Values estimated by a neural network for real and hypothetical materials (not first-principles results).

At the ML-r2SCAN+rVV10 with HSE06 band edges level, a vacancy on the Sn sublattice in Ir2 Se3 Sn3 [R-3] (remark: further charges may be stable) shows a transition level above valence band (0/-1) of 0.16 eV.
At the ML-DD-RSH-CAM level, a vacancy on the O sublattice in La3 O6 Sc1 [Cmc2<sub>1</sub>] (remark: further charges may be stable) shows a transition level above valence band (0/-1) of 5.89 eV.
According to ML-r2SCAN with HSE06 band edges, Co on Li's site in LiHgGaF6 [P-31c] (remark: further charges may be stable) has a transition level above valence band (0/-1) of 5.11 eV.
At the ML-DFT-HSE06 level, a vacancy on the Al sublattice in Al1 Ba1 Cd2 P3 Sn1 [P-3] (remark: further charges may be stable) shows a transition level above valence band (0/-1) of 0.11 eV.